Within ML-r2SCAN+rVV10, amorphous Zr41Y33Ta26 oxide (remark: a learned potential made the glass) is found to have a formation energy of -3.58 eV/atom.
the P$\bar{3}$m1 CaCd$_{2}$P$_{2}$ (10$\bar{1}$1)/P$\bar{6}$m2 InSe (0001) interface was studied in ML-r2SCAN+rVV10 (remark: this method failed a lab check), where its work of separation equals 0.34 J/m2.
SrCoB$_{5}$O$_{10}$ (No. 14) was studied in ML-HSE06 hybrid DFT, where its estimated electronic band gap equals 3.66 eV.
Within an ML model of a dielectric-dependent hybrid + SOC, Ba0.5Pb0.5SnO3/Ca0.5Pb0.5SnO3 on KTa0.5Nb0.5O3(001) (remark: this method failed a lab check) is found to have a valence band offset of Ba$_{0.5}$Pb$_{0.5}$SnO$_{3}$ with respect to Ca$_{0.5}$Pb$_{0.5}$SnO$_{3}$ of -0.59 eV.